Estimates, from a fitted model

compound | ML-estimated forbidden gap [eV]
GdBi1.85B0.15BrO4, 2.4
Ba2BNbO6, 3.5
anhydrous sodium alum, 8.1
B2Ru2O7, 1.5
BaZnSeF, 2.8
Ir2NCl5, 1.9
Te0.9O0.1, 0.56
EuCdPS4, 2.6
KBiZnSe3, 1.4
Te0.97Cd3S0.03O6, 2.9
barium ozonide, 1.8
K2Ba3(SeO3)4, 4.8
SbSeCl0.45I0.55, 1.8
Na0.96Cs0.04O2, 1.9
NaTiAsO5, 3.3
Sm3Si2BrO8, 5.7
SrLu0.9Yb0.1CuSe3, 2.0
C4H19K19Hg7N4S19, 2.7
Ni2Se4Si, 0.9
Rb1.2K1.8HoV2O8, 3.6
Na3Dy2Cd3B5O15, 4.0
ZnS0.9Se0.1, 3.4
In2Sn2O7, 3.5
TlInO2, 2.4